Machine-learning estimates, not calculations

formula; space group; system; method; remark; result
4H-SiC; -; Cu substituting Si and migrating via a Si vacancy in charge state -1; ML-predicted r2SCAN; -; long-range migration barrier 3.9 eV
HfO2; Pca21; La_Hf-Cr_i complex; ML-estimated HSE06; shallow levels aren't counted; transition level for -2/-3 relative to the VBM 5.49 eV